# Values estimated by a neural network for possibly hypothetical materials (not first-principles results)

Sr5Ag2Ga2 in Cmce, No. 64 was studied in ML-r2SCAN meta-GGA, where its estimated electronic band gap equals 0.00 eV.

Within ML-r2SCAN+rVV10, SrSn3S4 in Pm-3m, No. 221 is found to have an estimated electronic band gap of 0.00 eV.

Within ML-r2SCAN+rVV10, Na4Al3Zn4BiTe12 in P-1 is found to have an estimated electronic band gap of 1.64 eV.

Within ML-r2SCAN meta-GGA, Lu2AlHgPdO6 in I-4, No. 82 is found to have an estimated electronic band gap of 0.13 eV.

Sn12Ti11TeO48 in Cmmm, No. 65 was studied in ML-B3LYP, where its estimated electronic band gap equals 2.36 eV.

Sc11Mg9Pd4 in Cmmm was studied in ML-r2SCAN meta-GGA, where its estimated electronic band gap equals 0.00 eV.

Na3In4S8 in I4mm was studied in ML-r2SCAN+rVV10, where its estimated electronic band gap equals 0.72 eV.

Within ML-r2SCAN meta-GGA, Li5GaF8 in P4122, No. 91 is found to have an estimated electronic band gap of 7.63 eV.